Estimated by a model fitted to DFT

formula & space group & system & theory & remark & result \\
\hline
α-quartz SiO2 & - & complex of a missing silicon atom and an extra, interstitial copper atom & ML-predicted HSE06 & shallow levels aren't counted & transition level for -1/-2 relative to the VBM 5.02 eV \\
monoclinic HfO2 & - & nearest-neighbour configuration of one P atom in place of a host Hf atom and Mg on the Hf sublattice & ML-estimated HSE06 & shallow levels aren't counted & location of ε(+1/-1) above the valence band edge 1.33 eV \\
wurtzite GaN & - & Ca at a Ga site paired with a Ge_Ga substitution & ML-estimated HSE06 & shallow levels aren't counted & position of the +1/0 level above the VBM 0.18 eV \\
rutile GeO2 & P42/mnm & La on Ge's site next to Sb on Ge's site & ML-HSE06 & shallow levels aren't counted & location of ε(+1/0) above the valence band edge 0.57 eV \\
monoclinic ZrO2 & - & nearest-neighbor pair of a Fe interstitial and a Ge atom occupying a Zr site & ML-estimated HSE06 & shallow levels aren't counted & transition level for +2/+1 relative to the VBM 2.39 eV \\
α-Al2O3 & - & extra H atom between lattice sites next to interstitial C & ML-predicted HSE06 & shallow levels aren't counted & (+2/+1) level measured from the valence band maximum 2.73 eV \\
Hf0.5Zr0.5O2 in hafnia's polar orthorhombic form, with Hf and Zr in alternate (001) planes & - & complex of La on the Zr site and interstitial F & estimated HSE06 & shallow levels aren't counted & position of the +1/0 level above the VBM 0.59 eV \\
wurtzite AlN & - & Sc_Al-Si_N complex & estimated HSE06 & shallow levels aren't counted & transition level above valence band (+4/+3) 0.34 eV \\
bixbyite Y2O3 & - & Sn substituting for Y directly beside a single Ge atom replacing Y & ML-predicted HSE06 & shallow levels aren't counted & thermodynamic +2/0 level above the valence band 3.46 eV \\
β-Ga2O3 & - & tantalum replacing a gallium atom beside a selenium atom occupying an oxygen site & ML-estimated HSE06 & shallow levels aren't counted & transition level above valence band (+4/+2) 0.92 eV \\
beta-silicon carbide & - & vanadium at an interstitial site complexed with a Te-on-Si substitution & ML-predicted DFT-HSE06 & shallow levels aren't counted & ε(+3/+4) − Ev 0.44 eV \\
bixbyite In2O3 & Ia-3 & nearest-neighbor pair of Hf in place of one In atom and Ba in place of one In atom & ML-predicted HSE06 & shallow levels aren't counted & thermodynamic +1/0 level above the valence band 0.51 eV \\
In0.5Ga0.5As, with In and Ga in alternate (001) planes (the real alloy is mostly random) & - & first-neighbour pair formed by Li occupying one In site and N substituting for As & ML-HSE06 & shallow levels aren't counted & E(-1/-2) − E_VBM 0.18 eV \\
bixbyite Sc2O3 & - & Be on the Sc site beside Al in place of one Sc atom & ML-HSE06 & shallow levels aren't counted & transition level above valence band (0/-1) 1.2 eV \\
cubic GaP & - & iodine substituting for phosphorus paired with tungsten in place of one gallium atom & ML-predicted HSE06 & shallow levels aren't counted & energy of the +1/0 transition above the valence band top 2.11 eV \\
diamond (C) & - & nearest-neighbor pair of a H_i interstitial and a chromium atom at an interstitial site & ML-HSE06 & shallow levels aren't counted & ε(+2/+1) − E_V 0.32 eV \\